Estimates, from a fitted model

Columns: ML-estimated Debye temperature Θ_D [kelvins]; ML-estimated temperature of fusion [kelvin]; ML-estimated formation enthalpy per atom [eV/atom]
SrTiSb: 231, 1800, -0.74
Dy2PdC4: 350, 2000, -0.43
LaNbMo: 200, 1500, 0.03
Ge12Pt4C: 260, 970, -0.13
Dy3BeO5: 417, 2400, -3.68
CrH2Sr3OF9: 344, 1100, -3.27
Cu4.37Rh1.63: 338, 1300, 0.00
ZrNi4Pb: 309, 1500, -0.33
Cr5SiB2: 697, 2100, -0.38
Re3Si: 318, 2400, -0.16
Ba2CrS4: 228, 1500, -1.74
Fe1.25Ni1.75: 429, 1600, -0.07
DyCoSe: 266, 1700, -1.10
PbCu3Ir4O12: 353, 1400, -0.89
La3MnGe2N5: 351, 1600, -1.07
FeTe0.46Se0.46: 196, 1200, -0.25